Estimates for ideal, clean interfaces

Q: What does surrogate r²SCAN+rVV10 give for In(101) on B-ended Ta2B(001) (CuAl2 structure) (remark: this method has passed no lab check, and failed one on pairs that react)?
A: The interfacial cleavage energy is 2.1 J m⁻².